BiAl2NO6 [No. 2] by ML-PBEsol+U (remark: without LO-TO splitting) → highest phonon wavenumber at q = 0 (without LO–TO splitting) 1249 1/cm
CdU2Mg4Na4S13 [No. 4] by ML-r2SCAN (remark: without LO-TO splitting) → highest phonon wavenumber at q = 0 (without LO–TO splitting) 395 1/cm
ScFeO3 [No. 33] by ML-r2SCAN+U (remark: without LO-TO splitting) → highest phonon wavenumber at q = 0 (without LO–TO splitting) 710 1/cm
TiAl2Ru68O5 [Pmn21] by ML-r2SCAN (remark: without LO-TO splitting) → highest phonon wavenumber at q = 0 (without LO–TO splitting) 397 1/cm
Ni3Na2F8 [No. 12] by ML-r2SCAN+U (remark: without LO-TO splitting) → highest phonon wavenumber at q = 0 (without LO–TO splitting) 456 1/cm
Mn6ScS6 [No. 6] by ML-r2SCAN (remark: without LO-TO splitting) → highest phonon wavenumber at q = 0 (without LO–TO splitting) 347 1/cm
Nb5Si4 [P63/mcm] by ML-r2SCAN (remark: without LO-TO splitting) → highest phonon wavenumber at q = 0 (without LO–TO splitting) 443 1/cm
MoYCa2O6 [No. 14] by ML-r2SCAN+U (remark: without LO-TO splitting) → highest phonon wavenumber at q = 0 (without LO–TO splitting) 766 1/cm